A fitted model's guesses.

an ML model of a learned potential gives Al28.7Mg14.1O57.2 glass a density of 2.87 g/cm³.
an ML model of a learned potential predicts that GaSiSe glass (atomic ratio Ga:Si:Se = 11:18:71) has a density of 3.63 g/cm³.
an ML model of a learned potential predicts that amorphous As74La18Al8 oxide has a density of 4.09 g/cm³.
an ML model of a learned potential predicts that amorphous Sr46S34Mg11Y9 oxide has a density of 4.00 g/cm³.
an ML model of a learned potential predicts that GeSbTeSe glass (atomic ratio Ge:Sb:Te:Se = 19:6:67:8) has a density of 5.40 g/cm³.
an ML model of a learned potential predicts that Ta23.2Mg9.5O67.4 glass has a density of 6.09 g/cm³.
an ML model of a learned potential gives GaGeSbTeSe glass (atomic ratio Ga:Ge:Sb:Te:Se = 12:14:21:43:10) a density of 5.53 g/cm³.
an ML model of a learned potential predicts that Si27.6Al6.9O65.5 glass has a density of 2.25 g/cm³.
an ML model of a learned potential gives amorphous Mg61Si30Ta5Al4 oxide a density of 3.21 g/cm³.
an ML model of a learned potential predicts that amorphous As26Ga16S45Se13 has a density of 3.53 g/cm³.
an ML model of a learned potential predicts that amorphous Si63Sc37 oxide has a density of 2.69 g/cm³.
an ML model of a learned potential predicts that amorphous Sb21Si10Se69 has a density of 4.48 g/cm³.
an ML model of a learned potential predicts that Si32.8Al4.5O43.3N19.4 glass has a density of 2.58 g/cm³.
an ML model of a learned potential predicts that Si31.7Mg2.4O65.9 glass has a density of 2.21 g/cm³.
an ML model of a learned potential gives La12.7Si11.2Mg10.4Sc5.6O60.2 glass a density of 4.34 g/cm³.
an ML model of a learned potential gives amorphous La51Si30Y16Ti3 oxynitride with 31% N a density of 5.21 g/cm³.